Estimated by a model fitted to DFT

## bixbyite scandia, Mg_Sc–Hf_Sc center
ML-estimated DFT-HSE06 results
binding energy (positive if they attract) (between neutral defects): 4.9 eV

## α-quartz silica, Cu_i–Na_Si center
ML-estimated DFT-HSE06 results
binding energy (positive if they attract) (Na_Si(-1) + Cu_i(+1) → Na_Si–Cu_i(0)): 3.19 eV

## BN [F-43m], Fe on B's site next to a vacancy of B
surrogate DFT-HSE06 results
remark: shallow levels aren't counted
transition level above valence band (-2/-3): 3.77 eV

## bulk 2H-molybdenum disulphide [P63/mmc], chlorine hopping between interstitial positions, charge state -1
estimated DFT-HSE06 results
migration barrier: 1.01 eV

## orthorhombic hafnia [Pca21], complex of interstitial vanadium and strontium substituting for hafnium
surrogate DFT-HSE06 results
binding energy (positive if they attract) (Sr_Hf(-2) + vanadium_i(-3) → Sr_Hf–vanadium_i(-5)): -0.41 eV

## alpha-gallium nitride, B_Ga–B_Ga center
ML-predicted DFT-HSE06 results
remark: shallow levels aren't counted
transition level below conduction band (+1/0): 2.6 eV

## MgO [Fm-3m], vacancy of Mg next to interstitial Fe
ML-predicted DFT-HSE06 results
binding energy (positive if they attract) (Fermi level at the valence band's top): 2.51 eV

## 4H-silicon carbide, N_C–Cr_C center
estimated DFT-HSE06 results
binding energy (positive if they attract) (Fermi level at the conduction band's bottom): 0.81 eV

## beta-gallium(III) oxide [C2/m], complex of interstitial vanadium and sulfur substituting for oxygen
estimated DFT-HSE06 results
binding energy (positive if they attract) (S_O(0) + vanadium_i(+1) → S_O–vanadium_i(+1)): 0.08 eV

## α-quartz germania [P3121], cobalt hopping between interstitial positions, charge state +3
ML-predicted DFT-HSE06 results
migration barrier: 0.47 eV

## Al2O3 [C2/m], Cd migration by the vacancy mechanism, θ-phase, on Al's site, paired with a vacancy of Al, charge -3
estimated DFT-r2SCAN results
migration barrier: 2.47 eV

## zinc-blende ZnS [F-43m], Zr_Zn–Ti_Zn center
ML-DFT-HSE06 results
remark: shallow levels aren't counted
transition level below conduction band (+1/0): 1.02 eV